Estimated by a model fitted to DFT

ML-predicted HSE06 gives Be on Si's site next to Sc on C's site in 3C-SiC (F-43m) an E_b (positive = bound) for Be_Si[0] + Sc_C[2+] → (Be_Si–Sc_C)[2+] of 3.22 eV.
ML-predicted HSE06 gives the C interstitial paired with La at the Hf position (C_i–La_Hf) in HZO (HfZrO4) (Pc) (atomically ordered alloy) an E_b (positive = bound) for neutral pair from neutral constituents of 2.96 eV.
estimated HSE06 predicts that Sr at the Al position paired with Be at the Al position (SrAl–BeAl) in wurtzite aluminum nitride has an E_b (positive = bound) for Be_Al[0] + Sr_Al[+] → (Be_Al–Sr_Al)[+] of 1.14 eV.
ML-estimated HSE06 gives Li on Ga's site next to Mn on In's site in InGaZnO4 (P2/m) (an ordered alloy) (remark: shallow levels aren't counted) a trap level E_t − E_v (2−/−) of 1.64 eV.
ML-estimated HSE06 predicts that the N interstitial paired with Li at the Zr position (N_i–Li_Zr) in monoclinic zirconia (P21/c) (remark: shallow levels aren't counted) has a trap level E_t − E_v (2−/−) of 2.89 eV.
ML-estimated HSE06 gives C on O's site next to P on La's site in hexagonal La2O3 (P-3m1) an E_b (positive = bound) for C_O[2−] + P_La[0] → (C_O–P_La)[2−] of 1.93 eV.
ML-HSE06 predicts that F at the O position paired with Ag at the Y position (FO–AgY) in cubic yttrium oxide (Ia-3) (remark: shallow levels aren't counted) has a trap level E_t − E_v (0/+) of 0.95 eV.
surrogate HSE06 gives the Co interstitial paired with Sr at the Ce position (Co_i–Sr_Ce) in cubic ceria (remark: shallow levels aren't counted) a trap level E_t − E_v (2−/−) of 3.38 eV.
estimated HSE06 gives W at the Si position paired with B at the Si position (WSi–BSi) in zirconium silicate (ZrSiO4) (I41/amd) (remark: shallow levels aren't counted) a trap level E_t − E_v (0/+) of 3.76 eV.
ML-HSE06 predicts that K on Si's site next to Y on Si's site in beta-Si3N4 (P63/m) has an E_b (positive = bound) for K_Si[+] + Y_Si[−] → (K_Si–Y_Si)[0] of 1.38 eV.
ML-HSE06 gives Na at the Cd position paired with Ca at the Cd position (NaCd–CaCd) in zinc blende cadmium telluride (F-43m) an E_b (positive = bound) for E_F at the CBM of -0.01 eV.
ML-HSE06 predicts that a native Ga interstitial paired with O at the N position (Ga_i–O_N) in wurtzite gallium nitride (P63mc) has an E_b (positive = bound) for O_N[+] + Ga_i[+] → (O_N–Ga_i)[2+] of -0.3 eV.
ML-HSE06 predicts that As on O's site next to a vacancy of Be in wurtzite BeO (P63mc) (remark: shallow levels aren't counted) has a trap level E_t − E_v (−/0) of 3.28 eV.
ML-HSE06 gives Ti at the Hf position paired with Ge at the Hf position (TiHf–GeHf) in hafnium silicate (HfSiO4) (I41/amd) (remark: shallow levels aren't counted) a trap level E_t − E_v (0/+) of 0.32 eV.
ML-estimated r²SCAN predicts that Cd migration by the vacancy mechanism in GaSb (F-43m) (zinc-blende, on Ga's site, paired with a vacancy of Ga, charge 0) has a migration barrier of 1.66 eV.
ML-estimated HSE06 gives Zn at the W position paired with Cl at the S position (ZnW–ClS) in 2H-tungsten disulfide (P63/mmc) an E_b (positive = bound) for Cl_S[+] + Zn_W[3−] → (Cl_S–Zn_W)[2−] of 2.14 eV.
ML-predicted HSE06 predicts that Zn at the Sc position paired with Ga at the Sc position (ZnSc–GaSc) in bixbyite scandium oxide (remark: shallow levels aren't counted) has a trap depth E_c − E_t (0/+) of 4.83 eV.
ML-HSE06 predicts that vacancy-mediated Mo diffusion on the Zn sublattice in wurtzite zinc oxide (q=-1) has a migration barrier of 1.51 eV.
ML-estimated HSE06 predicts that Ag on Ga's site next to La on Ga's site in β-Ga2O3 (C2/m) (remark: shallow levels aren't counted) has a trap level E_t − E_v (0/+) of 0.71 eV.
ML-HSE06 gives the N interstitial paired with the Li interstitial (N_i–Li_i) in quartz (silica) (P3221) (remark: shallow levels aren't counted) a trap level E_t − E_v (0/+) of 2.41 eV.
ML-predicted HSE06 gives In on Ga's site next to Se on P's site in zinc-blende GaP (F-43m) an E_b (positive = bound) for E_F at midgap of 0.03 eV.
surrogate HSE06 predicts that Sn at the Al position paired with Hf at the Al position (SnAl–HfAl) in α-alumina (R-3c) (remark: shallow levels aren't counted) has a trap depth E_c − E_t (−/0) of 1.03 eV.
estimated HSE06 predicts that the vanadium interstitial paired with N at the O position in cubic indium oxide has an E_b (positive = bound) for E_F at the CBM of 1.15 eV.
surrogate HSE06 gives Mn at the Hf position paired with La at the Hf position (MnHf–LaHf) in monoclinic hafnium oxide (P21/c) an E_b (positive = bound) for E_F at midgap of 0.2 eV.